# Approximate values from a learned model for materials that may not exist (not first-principles results)

LaAg9Zn3 in C2/m by ML-r²SCAN => interband ε_2 at 2 eV 11
Y2Sc3AlB in C2/m, monoclinic by ML-r²SCAN => interband ε_2 at 2 eV 16
Ba2AgSn3 in Pmm2, orthorhombic by ML-r²SCAN => interband ε_2 at 2 eV 17
Mg6CuSn2 in Immm, orthorhombic by ML-r²SCAN => interband ε_2 at 2 eV 14
Ba2Mg4In13 in Cmc2_1, orthorhombic by ML-r²SCAN => interband ε_2 at 2 eV 24
Zr2NbNi in P4/mmm, tetragonal by ML-r²SCAN => interband ε_2 at 2 eV 22
LiHf14Al7Zn7Ag3 in P4/mmm, tetragonal by ML-r²SCAN => interband ε_2 at 2 eV 23
Y2MgZr4Ru6 in R3m by ML-r²SCAN => interband ε_2 at 2 eV 18